ML-DFT (r2SCAN) predicts that amorphous Hf0.54Si0.37Zr0.09O1.26N0.49 (remark: a learned potential made the glass) has an ε_s of 15.2.
ML-DFT (r2SCAN) predicts that amorphous P2O5-B2O3-SiO2 (molar ratio 26.9:26.9:46.2) (remark: a learned potential made the glass) has an ε_s of 4.12.